Estimated by a model fitted to DFT

| crystal | method | remark | work of separation [J/m²] |
|---|---|---|---|
| rutile-structured MgF2(110)/Pt3Sn(111) interface | ML-estimated r2SCAN+rVV10 | this method failed a lab check: a work of adhesion's change between two substrates | 0.52 |
| hexagonal VB2(10-12) grown on hexagonal Ti(0001) | ML-estimated r2SCAN+rVV10 | - | 5.48 |
| orthorhombic SrNbO3(010) grown on Ruddlesden-Popper Ca3Ti2O7(100) | ML-estimated r2SCAN+rVV10 | this method failed a lab check: work of separation | 3.08 |
| P6/mmm NbB2(0001) on P63/mcm Ti5Si3(10-10) | ML-estimated r2SCAN+rVV10 | - | 5.23 |
| tetragonal HfO2(100) grown on α-B6O(01-12) | ML-estimated r2SCAN+rVV10 | - | 2.74 |
| tetragonal BaNb4O6(001) grown on hexagonal BN(0001) | ML-estimated r2SCAN+rVV10 | this method failed a lab check: work of separation | 0.57 |
| FeB-structured TiSi(210)/Ni(111) interface | ML-estimated r2SCAN+rVV10 | this method has passed no lab check, and failed one on pairs that react | 4.01 |
| trigonal PtSe2(0001) grown on c-BN(110) | ML-estimated r2SCAN+rVV10 | this method failed a lab check: work of separation | 0.32 |
| I41/amd YSi2(001) on Fd-3m LaRh2(110) | ML-estimated r2SCAN+rVV10 | - | 3.7 |
| tetragonal CoPt(101) grown on tetragonal Mo5Ge3(110) | ML-estimated r2SCAN+rVV10 | - | 3.75 |
| orthorhombic BaPbO3(121) grown on cubic GaSb(110) | ML-estimated r2SCAN+rVV10 | - | 1.97 |
| cubic CoAl2O4(100) grown on orthorhombic Sr2Nb2O7(010) | ML-estimated r2SCAN+rVV10 | - | 1.04 |